Machine-learning estimates, not calculations

ML-estimated HSE06 run on cubic Sc2O3, single La atom replacing Sc in the first coordination shell of the P-on-O substitution finished: energy released by the reaction La_Sc(0) + P_O(+3) → La_Sc–P_O(+3) = 0.55 eV
ML-estimated r2SCAN run on ZnTe, Sn in interstitial configuration in the 0 charge state, zinc-blende finished: migration barrier = 0.72 eV
surrogate r2SCAN run on C in Fd-3m, Te_C bound to a nearest-neighbour C vacancy with charge -1, diamond-cubic finished: hopping barrier for long-range diffusion = 9.6 eV
estimated HSE06 run on HfZrO4 in Pc, interstitial H and an extra K atom between lattice sites on neighbouring sites, an ordered alloy finished: binding energy (positive if they attract) (H_i(-1) + K_i(0) → H_i–K_i(-1)) = 0.38 eV